# Predictions of a model fitted to DFT for known or invented materials (not first-principles results)

ML-r2SCAN+rVV10 with HSE06 band edges gives SrSn(010) on a Na$_{2}$Te(110) substrate (remark: this method failed a lab check) an n-type SBH of 0.37 eV.
an ML model of a learned potential predicts that glassy Si$_{0.73}$La$_{0.15}$Y$_{0.12}$O$_{1.156}$N$_{0.472}$ has a ρ of 3.60 g cm⁻³.
ML-HSE06 hybrid DFT predicts that La$_{2}$AgPdO$_{2}$ (P4/nmm, No. 129) has a predicted energy band gap of 0.00 eV.
ML-r2SCAN+rVV10 with HSE06 band edges gives LaCd(100) on a cubic C(110) substrate (remark: this method failed a lab check) an n-type SBH of 4.24 eV.
ML-RPBE predicts that the (2 1 0) face of La$_{3}$Cu$_{3}$O$_{5}$ (Pm$\bar{3}$m, No. 221) has a ΔE_H (RPBE) of -0.38 eV.
ML-r2SCAN+rVV10 predicts that I-42m Cu2CdGeTe4(110) on P63/m PrBr3(11-20) (remark: this method failed a lab check) has a work per unit area to separate the interface into two free surfaces of 0.19 J/m2.
ML-r2SCAN meta-GGA gives the (1 1 0) face of Heusler Cu$_{2}$MnIn a work function of 4.48 eV.
ML-r2SCAN+rVV10 gives O$_{23}$H$_{14}$P$_{2}$ (P2$_{1}$, No. 4) an E$_{form}$ of -1.15 eV atom⁻¹.
ML-r2SCAN+rVV10 with HSE06 band edges predicts that ML Bi$_{2}$Se$_{3}$ in contact with Cu(110) (remark: this method failed a lab check) has an n-type SBH of -0.81 eV.
ML-r2SCAN+rVV10 with HSE06 band edges predicts that Gd$_{2}$O$_{3}$(110) deposited on Ca$_{2}$GeO$_{4}$(100) (remark: 4f levels left out) has a valence band discontinuity ΔE$_{v}$ (positive if higher in Gd$_{2}$O$_{3}$) of 0.58 eV.
ML-r2SCAN with hybrid band edges predicts that the a-Ta$_{0.6}$Ga$_{0.4}$O$_{2.1}$/4H-SiC interface (remark: a learned potential made the glass; this method failed a lab check) has a conduction band discontinuity ΔE$_{c}$ (positive if higher in Ta$_{0.6}$Ga$_{0.4}$O$_{2.1}$) of 0.49 eV.
ML-r2SCAN+rVV10 gives a single Ta ↔ Si site swap in TaSi$_{2}$N$_{4}$ (P$\bar{6}$m2, No. 187) (charge: 0) an antisite pair formation energy (nearby sites) of 1.81 eV.
ML-r2SCAN meta-GGA predicts that CaLa$_{2}$S$_{2}$F$_{4}$ (P1, No. 1) has a shear modulus of elasticity of 41.7 GPa.
ML-r2SCAN+rVV10 with HSE06 band edges predicts that KNdTe$_{2}$(0001) deposited on Ag$_{2}$BaS$_{2}$(0001) (remark: 4f levels left out) has a valence band discontinuity ΔE$_{v}$ (positive if higher in KNdTe$_{2}$) of 0.58 eV.
ML-r2SCAN with HSE06 band edges gives a TaIr$_{3}$/β-Ga$_{2}$O$_{3}$(100) stack (remark: this method failed a lab check) an n-type SBH of 0.68 eV.
ML-r2SCAN+rVV10 with HSE06 band edges predicts that ML HfSe$_{2}$ in contact with VN(100) (remark: this method failed a lab check) has an n-type SBH of 0.20 eV.
ML-r2SCAN+rVV10 gives two-layer LuAsS$_{4}$ (remark: this method failed a lab check) an energy per unit area required to separate the layers of 0.239 J/m2.
ML-r2SCAN meta-GGA gives Hf$_{8}$CuNi$_{12}$Ge$_{3}$ (I422, No. 97) a room-temperature resistivity of 81 μΩ-cm.
ML-r2SCAN meta-GGA gives the (310) surface of LuCu3Ga (Pm-3m) a work function of 3.89 eV.
ML-r2SCAN with HSE06 band edges gives N on O's site in Pb4Zr3TiO12 (P1) (in the growth that favours it most) (remark: further charges may be stable) a defect formation energy E^f for a mid-gap Fermi level of 2.60 eV.
ML-r2SCAN meta-GGA gives the (1 5 2) face of SrAg$_{2}$InSn (Imm2, No. 44) a work function of 3.76 eV.
ML-r2SCAN meta-GGA predicts that the (10$\bar{1}$1) face of MgTc$_{5}$O$_{10}$ (P$\bar{6}$m2, No. 187) has a surface energy of 1.31 J/m2.
ML-r2SCANh gives K5Ag3Zr8O8(AsO4)8 (P1) (remark: without LO-TO splitting) an ω$_{max}$(Γ) of 961 cm-1.
ML-r2SCAN+rVV10 predicts that melt-quenched amorphous Zr$_{72}$B$_{28}$ (at.%, 2.424 g/cm3) (remark: a learned potential made the glass) has a formation energy of -0.08 eV atom⁻¹.